Estimates for ideal, clean interfaces

| Crystal | Method | Remark | Work of separation [J/m²] |
|---|---|---|---|
| Rh (001) in contact with GeO₂ (101) (rutile structure) | ML-predicted r2SCAN+rVV10 | this method failed a lab check: a work of adhesion's change between two substrates | 2.17 |
| SrSn (001) deposited on TeO₂ (101) | ML-predicted r2SCAN+rVV10 | this method failed a lab check: work of separation | 1.36 |
| PtGe₂ (110) deposited on Ta (110) | ML-predicted r2SCAN+rVV10 | - | 3.6 |
| Pm-3m NbIr3(110) on Fd-3m La2Zr2O7(110) | ML-predicted r2SCAN+rVV10 | this method failed a lab check: work of separation | 1.69 |
| VTc (100) deposited on RuAl (100) | ML-predicted r2SCAN+rVV10 | - | 8.75 |
| Ni₃Ge (111) deposited on CrSb (0001) | ML-predicted r2SCAN+rVV10 | - | 2.74 |
| LiTl (110) deposited on Ta₃Al₂C (110) | ML-predicted r2SCAN+rVV10 | - | 2.15 |
| ScPd₃ (110) deposited on Co₂B (211) | ML-predicted r2SCAN+rVV10 | - | 3.4 |
| Fm-3m Pt(100) on Pnma PdGe(101) | ML-predicted r2SCAN+rVV10 | - | 3.95 |
| Co₂MnSi (111) deposited on Al (100) | ML-predicted r2SCAN+rVV10 | - | 4.2 |
| BiF₃ (100) deposited on Y₂GeO₅ (101̄) | ML-predicted r2SCAN+rVV10 | - | 1.46 |
| Li (110) in contact with Si₃N₄ (0001) (β-silicon nitride structure) | ML-predicted r2SCAN+rVV10 | this method failed its lab check | 2.29 |